Surrogate-model predictions for materials that may not exist (not first-principles results).

Ba2Ga8Ni10Au7 (space group Cm) by ML-r²SCAN -> small-sphere absorption in water over the 400–700 nm range 19 μm²/μm³
Fe7Ga2 (space group P-31m) by ML-r²SCAN -> small-sphere absorption in water over the 400–700 nm range 17 μm²/μm³
Hf2AuGa2 (space group P4/mbm) by ML-r²SCAN -> small-sphere absorption in water over the 400–700 nm range 11 μm²/μm³
PtAg5Zn4 (space group C2/m) by ML-r²SCAN -> small-sphere absorption in water over the 400–700 nm range 24 μm²/μm³
SAl2As2 (space group R-3m) by ML-r2SCAN+rVV10 -> small-sphere absorption in water over the 400–700 nm range 8.3 μm²/μm³
CoSbTe (space group Pmn21) by ML-r²SCAN -> small-sphere absorption in water over the 400–700 nm range 8.2 μm²/μm³
Ca2Pd4Zn5 (space group Fmmm) by ML-r²SCAN -> small-sphere absorption in water over the 400–700 nm range 27 μm²/μm³
Fe2InC (space group R-3m) by ML-r²SCAN -> small-sphere absorption in water over the 400–700 nm range 13 μm²/μm³
Ga2Fe3Co2Ir3 (space group P-3) by ML-r²SCAN -> small-sphere absorption in water over the 400–700 nm range 12 μm²/μm³
MgGa3Al4 (space group P4/mmm) by ML-r²SCAN -> small-sphere absorption in water over the 400–700 nm range 2.7 μm²/μm³
ordered Ba0.5Ca0.5Au3 (space group P-62c) by ML-r²SCAN -> small-sphere absorption in water over the 400–700 nm range 29 μm²/μm³
As2ScTe3 (space group P-3m1) by ML-r2SCAN+rVV10 -> small-sphere absorption in water over the 400–700 nm range 10 μm²/μm³
Cr6Cu6C (space group Fd-3m) by ML-r²SCAN -> small-sphere absorption in water over the 400–700 nm range 13 μm²/μm³
Zr2RhGe (space group Pmc21) by ML-r²SCAN -> small-sphere absorption in water over the 400–700 nm range 14 μm²/μm³
SmPdSi (space group Pnma) by ML-r²SCAN -> small-sphere absorption in water over the 400–700 nm range 17 μm²/μm³
Zn9GaCuAg (space group R-3m) by ML-r²SCAN -> small-sphere absorption in water over the 400–700 nm range 7.2 μm²/μm³
Y5Ga11Ni4Au6 (space group Imm2) by ML-r²SCAN -> small-sphere absorption in water over the 400–700 nm range 15 μm²/μm³
Ni3CuSi8 (space group Pm-3m) by ML-r²SCAN -> small-sphere absorption in water over the 400–700 nm range 8.3 μm²/μm³
TiOs2Ge2 (space group I4/mmm) by ML-r²SCAN -> small-sphere absorption in water over the 400–700 nm range 11 μm²/μm³
LuMnSn2 (space group Pbam) by ML-r²SCAN -> small-sphere absorption in water over the 400–700 nm range 14 μm²/μm³
BaRh3 (space group C2/m) by ML-r²SCAN -> small-sphere absorption in water over the 400–700 nm range 15 μm²/μm³
ScTiP (space group P4/nmm) by ML-r²SCAN -> small-sphere absorption in water over the 400–700 nm range 16 μm²/μm³
Pd2CuV (space group Fm-3m) by ML-r²SCAN -> small-sphere absorption in water over the 400–700 nm range 13 μm²/μm³
Sr2RhPt3As4 (space group P-4m2) by ML-r²SCAN -> small-sphere absorption in water over the 400–700 nm range 24 μm²/μm³